Machine-learning estimates (not simulated directly).

an ML model of a dielectric-dependent hybrid+SOC run on β-Al1.25In0.25Ga0.5O3/β-Al0.75Ga1.25O3 on β-Al0.75In0.25GaO3(010) (remark: this method failed a lab check) finished: CBO (β-Al0.75Ga1.25O3 relative to β-Al1.25In0.25Ga0.5O3) = 0.03 eV
an ML model of a dielectric-dependent hybrid+SOC run on PbTiO3–PbHf0.25Ti0.75O3 heterointerface (substrate: Ca0.5Pb0.5HfO3(001)) (remark: this method failed a lab check) finished: CBO (PbHf0.25Ti0.75O3 relative to PbTiO3) = 0.04 eV
an ML model of a dielectric-dependent hybrid+SOC run on PbZr0.25Sn0.75O3/Ba0.5Ca0.5Zr0.25Hf0.75O3 on CaZrO3(001) (remark: this method failed a lab check) finished: CBO (Ba0.5Ca0.5Zr0.25Hf0.75O3 relative to PbZr0.25Sn0.75O3) = 1.54 eV
an ML model of a dielectric-dependent hybrid+SOC run on SrSnO3–BiAlO3 heterointerface (substrate: LaScO3(001)) (remark: this method failed a lab check) finished: CBO (BiAlO3 relative to SrSnO3) = -0.44 eV
an ML model of a dielectric-dependent hybrid+SOC run on CaSnO3–KTa0.75Sb0.25O3 heterointerface (substrate: KTaO3(001)) (remark: this method failed a lab check) finished: CBO (KTa0.75Sb0.25O3 relative to CaSnO3) = -0.35 eV
an ML model of a dielectric-dependent hybrid+SOC run on Ca0.5Pb0.5Zr0.5Hf0.5O3–NaTa0.5Sb0.5O3 heterointerface (substrate: PbHfO3(001)) (remark: this method failed a lab check) finished: CBO (NaTa0.5Sb0.5O3 relative to Ca0.5Pb0.5Zr0.5Hf0.5O3) = -1.37 eV
an ML model of a dielectric-dependent hybrid+SOC run on β-Al0.75In0.5Ga0.75O3/β-Al1.5In0.5O3 on β-Al1.5In0.5O3(010) (remark: this method failed a lab check) finished: CBO (β-Al1.5In0.5O3 relative to β-Al0.75In0.5Ga0.75O3) = 0.89 eV
an ML model of a dielectric-dependent hybrid+SOC run on Ba0.5Sr0.5ZrO3/La0.5Bi0.5ScO3 on La0.5Bi0.5InO3(001) (remark: this method failed a lab check) finished: CBO (La0.5Bi0.5ScO3 relative to Ba0.5Sr0.5ZrO3) = -0.60 eV
an ML model of a dielectric-dependent hybrid+SOC run on β-AlGaO3–β-Al1.5In0.5O3 heterointerface (substrate: β-Ga2O3(010)) (remark: this method failed a lab check) finished: CBO (β-Al1.5In0.5O3 relative to β-AlGaO3) = -0.29 eV
an ML model of a dielectric-dependent hybrid+SOC run on KTaO3–SrSn0.5Ti0.5O3 heterointerface (substrate: SrSnO3(001)) (remark: this method failed a lab check) finished: CBO (SrSn0.5Ti0.5O3 relative to KTaO3) = 1.15 eV
an ML model of a dielectric-dependent hybrid+SOC run on La0.5Bi0.5Al0.25Sc0.75O3–BiYO3 heterointerface (substrate: Sr0.5Ca0.5HfO3(001)) (remark: this method failed a lab check) finished: CBO (BiYO3 relative to La0.5Bi0.5Al0.25Sc0.75O3) = 0.34 eV
an ML model of a dielectric-dependent hybrid+SOC run on β-Ga2O3–β-Al0.25Ga1.75O3 heterointerface (substrate: β-Al1.5In0.5O3(010)) (remark: this method failed a lab check) finished: CBO (β-Al0.25Ga1.75O3 relative to β-Ga2O3) = 0.24 eV
an ML model of a dielectric-dependent hybrid+SOC run on β-Ga2O3–β-Al1.25In0.5Ga0.25O3 heterointerface (substrate: β-Al0.5Ga1.5O3(001)) (remark: this method failed a lab check) finished: CBO (β-Al1.25In0.5Ga0.25O3 relative to β-Ga2O3) = 0.40 eV
an ML model of a dielectric-dependent hybrid+SOC run on KNbO3–SrHfO3 heterointerface (substrate: Ba0.5Ca0.5HfO3(001)) (remark: this method failed a lab check) finished: CBO (SrHfO3 relative to KNbO3) = 3.00 eV
an ML model of a dielectric-dependent hybrid+SOC run on NaTaO3/NaTa0.5Sb0.5O3 on GdScO3(001) (remark: this method failed a lab check) finished: CBO (NaTa0.5Sb0.5O3 relative to NaTaO3) = 0.41 eV
an ML model of a dielectric-dependent hybrid+SOC run on K0.5Na0.5TaO3/La0.5Y0.5ScO3 on Ba0.5Pb0.5TiO3(001) (remark: this method failed a lab check) finished: CBO (La0.5Y0.5ScO3 relative to K0.5Na0.5TaO3) = 2.60 eV